## NaNbO₃/CaHfO₃ heterojunction on a (001) SrTiO₃ substrate
an ML model of a dielectric-dependent hybrid with spin–orbit coupling results
remark: this method failed a lab check
CBM of CaHfO₃ relative to NaNbO₃: 3.09 eV

## SrSnₓGe₁₋ₓO₃ (x = 0.75)/K₀.₅Ag₀.₅Ta₀.₇₅Sb₀.₂₅O₃ heterojunction on a (001) SrTiO₃ substrate
an ML model of a dielectric-dependent hybrid with spin–orbit coupling results
remark: this method failed a lab check
CBM of K₀.₅Ag₀.₅Ta₀.₇₅Sb₀.₂₅O₃ relative to SrSn₀.₇₅Ge₀.₂₅O₃: 0.09 eV

## SrZrₓSn₁₋ₓO₃ (x = 0.5)/BaTiO₃ heterojunction on a (001) KTaO₃ substrate
an ML model of a dielectric-dependent hybrid with spin–orbit coupling results
remark: this method failed a lab check
CBM of BaTiO₃ relative to SrZr₀.₅Sn₀.₅O₃: -2.70 eV

## β-(InₓGa₁₋ₓ)₂O₃ (x = 0.125)/β-AlGaO₃ heterojunction on a (010) β-Al₁.₅Ga₀.₅O₃ substrate
an ML model of a dielectric-dependent hybrid with spin–orbit coupling results
remark: this method failed a lab check
CBM of β-AlGaO₃ relative to β-In₀.₂₅Ga₁.₇₅O₃: 1.50 eV

## BiScO3/CaHf0.25Sn0.75O3 on Ba0.5Ca0.5SnO3(001)
an ML model of a dielectric-dependent hybrid with spin–orbit coupling results
remark: this method failed a lab check
CBM of CaHf₀.₂₅Sn₀.₇₅O₃ relative to BiScO₃: 0.50 eV

## BaTiO₃/LaₓBi₁₋ₓLuO₃ (x = 0.5) heterojunction on a (001) Ba₀.₅Sr₀.₅Hf₀.₂₅Sn₀.₇₅O₃ substrate
an ML model of a dielectric-dependent hybrid with spin–orbit coupling results
remark: this method failed a lab check
CBM of La₀.₅Bi₀.₅LuO₃ relative to BaTiO₃: 1.64 eV

## LaGaO3–BiSc0.75Al0.25O3 heterointerface grown on KTa0.75Nb0.25O3(001)
an ML model of a dielectric-dependent hybrid with spin–orbit coupling results
remark: this method failed a lab check
CBM of BiAl₀.₂₅Sc₀.₇₅O₃ relative to LaGaO₃: -1.10 eV

## NaSbO₃/LaAlO₃ heterojunction on a (001) LaAlO₃ substrate
an ML model of a dielectric-dependent hybrid with spin–orbit coupling results
remark: this method failed a lab check
CBM of LaAlO₃ relative to NaSbO₃: 2.52 eV

## PbTiO₃/AgTaO₃ heterojunction on a (001) Sr₀.₅Pb₀.₅TiO₃ substrate
an ML model of a dielectric-dependent hybrid with spin–orbit coupling results
remark: this method failed a lab check
CBM of AgTaO₃ relative to PbTiO₃: 0.38 eV

## SrSnO₃/CaHfO₃ heterojunction on a (001) Ba₀.₅Pb₀.₅Hf₀.₇₅Sn₀.₂₅O₃ substrate
an ML model of a dielectric-dependent hybrid with spin–orbit coupling results
remark: this method failed a lab check
CBM of CaHfO₃ relative to SrSnO₃: 2.67 eV

## SrTiₓGe₁₋ₓO₃ (x = 0.75)/KTaₓNb₁₋ₓO₃ (x = 0.75) heterojunction on a (001) Ba₀.₅Pb₀.₅GeO₃ substrate
an ML model of a dielectric-dependent hybrid with spin–orbit coupling results
remark: this method failed a lab check
CBM of KTa₀.₇₅Nb₀.₂₅O₃ relative to SrTi₀.₇₅Ge₀.₂₅O₃: -0.43 eV

## PbTiO₃/CaₓPb₁₋ₓZrO₃ (x = 0.5) heterojunction on a (001) AgNbO₃ substrate
an ML model of a dielectric-dependent hybrid with spin–orbit coupling results
remark: this method failed a lab check
CBM of Ca₀.₅Pb₀.₅ZrO₃ relative to PbTiO₃: 2.02 eV